Estimates, from a fitted model

For each compound: ML-estimated longitudinal acoustic velocity [km/sec]; ML-estimated volume per atom [Å³]
PrHo2Br9 2.78 31.9
OW2 5.2 12.56